Estimated by a model fitted to DFT

crystal & symmetry & case & theory & remark & result \\
\hline
4H-SiC & - & Sc_Si-O_i complex & ML-predicted HSE06 & shallow levels aren't counted & 0/-1 level, VBM-referenced 1.07 eV \\
monoclinic HfO2 & P21/c & one F atom in place of a host O atom in the first coordination shell of Fe occupying one Hf site & estimated HSE06 & shallow levels aren't counted & 0/-1 level relative to the VBM 2.98 eV \\
quartz-type GeO2 & - & Mg occupying one Ge site immediately neighbouring a single Na atom replacing Ge & ML-estimated HSE06 & shallow levels aren't counted & E(0/-1) − E_VBM 1.85 eV \\
bulk hexagonal BN & - & single Sc atom replacing B and C substituting for N on neighbouring sites & estimated HSE06 & shallow levels aren't counted & ε(+1/0) referenced to the valence band edge 0.81 eV \\
c-In2O3 & - & Ag_In-O_i complex & ML-estimated HSE06 & shallow levels aren't counted & transition level for +2/+1 relative to the VBM 0.44 eV \\
diamond cubic Si & - & Ag_Si substitution next to an extra, interstitial chromium atom & surrogate HSE06 & shallow levels aren't counted & E(+1/0) − E_VBM 0.41 eV \\
wurtzite ZnO & P63mc & Co interstitial and Zn on the O sublattice side by side & ML-estimated HSE06 & shallow levels aren't counted & location of ε(+6/+5) above the valence band edge 0.26 eV \\
alpha-Al2O3 & R-3c & complex of an interstitial Cu atom and S on the O sublattice at nearest-neighbour separation & ML-HSE06 & shallow levels aren't counted & transition level for +5/+4 relative to the VBM 0.3 eV \\